<!-- Mg2Cd2Fe12O22 ML-estimated high-frequency dielectric constant: 5.1 -->
<!-- TaAgSe2S ML-estimated high-frequency dielectric constant: 16.7 -->
<!-- Sn0.7Cd0.3Se ML-estimated high-frequency dielectric constant: 17.3 -->